Predictions of a model fitted to DFT for materials that may not exist.

Calculations on GaV₁₂As₃ (No. 47) with ML-DFT-r2SCAN yield an estimated band gap with spin-orbit coupling of 0.00 eV.
Calculations on a cubic TiN(100)/hexagonal GaN(112̄0) junction with ML-r2SCAN+rVV10 yield an interface dipole of -1.48 eV.
With ML-DFT-r2SCAN, we obtain for CdAg₂SiSe₄ (No. 31) (T = 300 K) a four phonon percent of heat carrying phonons scattering of 30.2.
With ML-DFT-r2SCAN, we obtain for PdBiBa₂O₆ (No. 12) a universal anisotropy index of 3.2.